Under ambient conditions, InCl3 has an ML-estimated formation enthalpy of -1.4 eV/atom.
Under ambient conditions, FePbClO2 (I4/mmm) has an ML-estimated band gap of 2.03 eV.
Under ambient conditions, AlClO$_{3}$S has an ML-estimated volume per atom of 16.94 Å³.
Under ambient conditions, Ca$_{3}$BiP has an ML-estimated modulus of rigidity of 30 gigapascals.